Output of a DFT surrogate (not first-principles results):

With ML-r²SCAN, we obtain for Ba₃Ga₂(HPO₃)₆ (R3̄, #148) a bulk modulus of 55 GPa.
With ML-HSE06 + SOC, we obtain for the Si₀.₉₆₈₇₅Ge₀.₀₃₁₂₅/AlAs₀.₂₅P₀.₇₅ heterojunction (substrate: Si₀.₁₅₆₂₅Ge₀.₈₄₃₇₅(001)) (remark: this method failed a lab check) an electron barrier from the first layer into the second of 0.3 eV.
With ML-r²SCAN, we obtain for the (110) surface of La2SbNbO2Br4 (Pmn21) a surface energy of 0.2 J/m².
With ML-r²SCAN, we obtain for a (011)-oriented TaW₂B surface (Pmmn, #59) a work function of 4.5 eV.
Calculations on an amorphous SiO₂/HfO₂ gate stack with 50% Cs–50% Zr oxide dipole layer with ML-r²SCAN (remark: a learned potential made the glass; this method failed a lab check; the HfO2 is largely crystalline) yield a threshold shift of -1.14 V.
With ML-r²SCAN, we obtain for an amorphous SiO₂/HfO₂ gate stack with 75% Sc–25% Rb oxide dipole layer (remark: a learned potential made the glass; this method failed a lab check; the HfO2 is largely crystalline) a threshold shift of -0.68 V.
With ML-HSE06 + SOC, we obtain for the aluminum arsenide/In₀.₀₆₂₅Al₀.₉₃₇₅As heterojunction (substrate: AlP(001)) (remark: this method failed a lab check) a hole barrier from the first layer into the second of -0.1 eV.
With ML-r²SCAN+rVV10, we obtain for the magnesium(0001)/ML WSSe (Se side down) contact a unrelaxed work of separation of 0.4 J/m².